Properties predicted by machine learning for possibly hypothetical materials (not first-principles results).

## rhombohedral RbErO2 [R-3m, #166]
ML-r2SCAN meta-GGA results
electron mass (in the ab plane): 0.6 m_e

## trigonal La6ZnSn2S14 [P3, #143]
ML-r2SCAN meta-GGA results
electron mass (in the ab plane): 2.7 m_e

## trigonal Sr3Tl2Cu2P4 [P-3m1, #164]
ML-r2SCAN meta-GGA results
electron mass (in the ab plane): 0.4 m_e

## rhombohedral Fr2NaGaF6 [R-3m, #166]
ML-r2SCAN meta-GGA results
electron mass (in the ab plane): 0.4 m_e